Estimated by a model fitted to DFT

When the (Al$_{\mathrm{Si}}$–Cl$_{\mathrm{C}}$) defect complex in 4H-CSi is calculated with estimated HSE06 (remark: shallow levels aren't counted), the (+/0) CTL above the VBM is 2.52 eV.